Q: What does ML-DFT-r2SCAN give for Eu2Al18Cu9Pd6 (space group C2/m)?
A: The Drude plasma energy ħΩ_p is 3.70 eV.